Estimates for ideal, clean interfaces

[ML-r2SCAN+rVV10] In(001) on YCuO2(10-10) (remark: this method failed a lab check: work of separation): work of separation = 0.69 J/m²